Learned estimates of DFT results for possibly hypothetical materials (not simulated directly):

With ML-r2SCAN with HSE06 band edges, we obtain for Ti on W's site in Ca2MgWO6 (space group I4/m) (remark: further charges may be stable) a (0/-) thermodynamic transition level above the valence band edge of 1.14 eV.